Estimates from a network trained on simulations for materials that may not exist (not simulated directly):

ML-r2SCAN+rVV10 predicts that amorphous Au24Te55S21 (remark: a learned potential made the glass) has a mass density (ρ) of 6.68 g/cm³.

ML-r2SCAN+rVV10 predicts that a-AlMgLaON (19.9 at.% Al, 14.2 at.% Mg, 13.3 at.% La, 30 at.% O and 22.6 at.% N) (remark: a learned potential made the glass) has a mass density (ρ) of 4.29 g/cm³.

ML-r2SCAN+rVV10 predicts that a-ITZO (Zn:Sn:In = 57:35:8) (remark: a learned potential made the glass) has a mass density (ρ) of 6.21 g/cm³.

ML-r2SCAN+rVV10 gives amorphous Ca63Si23Mo14 oxide (remark: a learned potential made the glass) a mass density (ρ) of 3.41 g/cm³.

ML-r2SCAN+rVV10 predicts that amorphous gallium germanium indium oxide (Ge/(Ga+Ge+In) = 0.32, In/(Ga+Ge+In) = 0.31) (remark: a learned potential made the glass) has a mass density (ρ) of 5.49 g/cm³.

ML-r2SCAN+rVV10 gives amorphous Ge28In17Se55 (remark: a learned potential made the glass) a mass density (ρ) of 5.09 g/cm³.

ML-r2SCAN+rVV10 gives a-Ti-Si-O (cation ratio Ti:Si = 79:21) (remark: a learned potential made the glass) a mass density (ρ) of 3.49 g/cm³.

ML-r2SCAN+rVV10 gives amorphous Ge18In28P5Se49 (remark: a learned potential made the glass) a mass density (ρ) of 5.29 g/cm³.

ML-r²SCAN gives amorphous Co-Ta-Cu alloy (30 at.% Ta and 5 at.% Cu, balance Co) (remark: a learned potential made the glass) a mass density (ρ) of 12.39 g/cm³.

ML-r2SCAN+rVV10 predicts that amorphous lanthanum zirconium silicon oxide (Zr/(La+Zr+Si) = 0.34, Si/(La+Zr+Si) = 0.12) (remark: a learned potential made the glass) has a mass density (ρ) of 5.64 g/cm³.

ML-r2SCAN+rVV10 predicts that a-SrBiLaON (38.2 at.% Sr, 6.5 at.% Bi, 5 at.% La, 40.3 at.% O and 10.1 at.% N) (remark: a learned potential made the glass) has a mass density (ρ) of 5.08 g/cm³.

ML-r2SCAN+rVV10 gives amorphous zirconium tantalum tungsten oxide (Ta/(Zr+Ta+W) = 0.36, W/(Zr+Ta+W) = 0.16) (remark: a learned potential made the glass) a mass density (ρ) of 6.44 g/cm³.